Estimated by a model fitted to DFT

We ran surrogate HSE06 on Ge on C's site next to a vacancy of Si in 4H-SiC (P63mc) (remark: shallow levels aren't counted) and found that its charge-state transition level (0/1-) under the CBM is 1.63 eV.